Estimates for ideal, clean interfaces

## rhombohedral Ni3Se2(10-11)/monoclinic Gd3BiO3(100) interface
estimated r2SCAN+rVV10 results
remark: this method failed a lab check: work of separation
work per unit area to separate the interface into two free surfaces: 1.05 J m-2

## cubic TiW(111) [bcc (111)]/cubic PtP2(100) interface
estimated r2SCAN+rVV10 results
remark: this method failed a lab check: work of separation
work per unit area to separate the interface into two free surfaces: 4.02 J m-2

## orthorhombic Ag2BaSnSe4(001)/tetragonal Ba3SiO5(001) interface
estimated r2SCAN+rVV10 results
work per unit area to separate the interface into two free surfaces: 0.93 J m-2

## cubic MgAg(100)/orthorhombic V3B4(001) interface
estimated r2SCAN+rVV10 results
work per unit area to separate the interface into two free surfaces: 2.56 J m-2